Estimated by a model fitted to DFT

wurtzite AlN (P63mc), Ga on Al's site next to Mn on Al's site by ML-HSE06 => E_b (> 0 is attractive) for neutral defects 0.01 eV
tetragonal SrTiO3 (I4/mcm), Nb on Sr's site next to W on Ti's site by estimated HSE06 => E_b (> 0 is attractive) for Fermi level at the conduction band minimum 0.09 eV
HfSiO4 (I41/amd), Zr–Ti defect pair (ZrHf–TiSi) by ML-predicted HSE06 => E_b (> 0 is attractive) for Ti_Si^{2-} + Zr_Hf^{-} → (Ti_Si-Zr_Hf)^{3-} -0.19 eV
ZnTe (F-43m), F–vacancy pair moving on the Te sublattice, zinc-blende, 1- charge state by surrogate HSE06 => migration barrier 2.15 eV
sapphire (Al2O3), Fe–B defect pair (FeAl–BAl) by ML-estimated HSE06 => E_b (> 0 is attractive) for B_Al^{0} + Fe_Al^{-} → (B_Al-Fe_Al)^{-} 0.39 eV
InGaZnO4 (P2/m), Ti on In's site next to interstitial Na, an ordered alloy by ML-predicted HSE06 => E_b (> 0 is attractive) for neutral defects -0.24 eV
Ge (Fd-3m), W–vacancy pair moving on the Ge sublattice, diamond-cubic, 2- charge state by surrogate r²SCAN => migration barrier 1.72 eV
HfZrO4 (Pc), Re–Ga defect pair (ReHf–GaHf), alloy with ordered site occupancy by estimated HSE06 (remark: shallow levels aren't counted) => E(2-/-) - E_VBM 4.69 eV
bixbyite In2O3 (Ia-3), F on O's site next to Na on In's site by surrogate HSE06 => E_b (> 0 is attractive) for F_O^{+} + Na_In^{+} → (F_O-Na_In)^{2+} 0.44 eV
wurtzite BeO, Be–Zr defect pair (Be_i–Zr_Be) by ML-estimated HSE06 (remark: shallow levels aren't counted) => E(3-/2-) - E_VBM 9.49 eV
wurtzite ZnO, Li–Ga defect pair (Li_i–Ga_Zn) by ML-estimated HSE06 => E_b (> 0 is attractive) for neutral defects -0.56 eV
zinc-blende SiGe (F-43m), N–Sn defect pair (N_i–Sn_Si), alloy with ordered site occupancy by ML-estimated HSE06 (remark: shallow levels aren't counted) => E(-/0) - E_VBM 0.59 eV
zinc-blende GaAs (F-43m), Si on As's site next to Ta on Ga's site by ML-estimated HSE06 (remark: shallow levels aren't counted) => E(-/0) - E_VBM 1.31 eV
zinc-blende GaSb, Ti–Sc defect pair (TiGa–ScGa) by ML-predicted HSE06 => E_b (> 0 is attractive) for neutral defects 0.04 eV
4H-SiC (P63mc), vacancy–Sb defect pair (VSi–SbSi) by surrogate HSE06 => E_b (> 0 is attractive) for neutral defects 2.6 eV
m-HfO2, Si–Al defect pair (SiO–AlHf) by surrogate HSE06 (remark: shallow levels aren't counted) => E(3-/2-) - E_VBM 3.92 eV
C (Fd-3m), Re migration by the vacancy mechanism, diamond-cubic, on C's site, paired with a vacancy of C, charge -2 by estimated r²SCAN => migration barrier 6.91 eV
rutile (TiO2), interstitial vanadium atom paired with a La substitutional on Ti by ML-estimated HSE06 (remark: shallow levels aren't counted) => E(-/0) - E_VBM 3.05 eV
TaC (Fm-3m), Nb–vacancy pair moving on the C sublattice, rock-salt by ML-r²SCAN => migration barrier 4.57 eV
diamond cubic Si, H–F defect pair (H_i–F_Si) by ML-estimated HSE06 (remark: shallow levels aren't counted) => E(+/2+) - E_VBM 0.49 eV
CuAu-type InGaAs2, Sc–Fe defect pair (ScIn–FeGa), alloy with ordered site occupancy by ML-HSE06 => E_b (> 0 is attractive) for Fermi level in the middle of the gap 0.05 eV
m-ZrO2, Si–Ag defect pair (SiZr–AgZr) by ML-predicted HSE06 => E_b (> 0 is attractive) for neutral defects 1.06 eV
Si2N2O (Cmc21), Cl–C defect pair (Cl_i–C_N) by ML-estimated HSE06 (remark: shallow levels aren't counted) => E_CBM - E(0/+) 5.21 eV
β-Ga2O3 (C2/m), Ge on Ga's site next to P on O's site by surrogate HSE06 (remark: shallow levels aren't counted) => E_CBM - E(2+/4+) 2.8 eV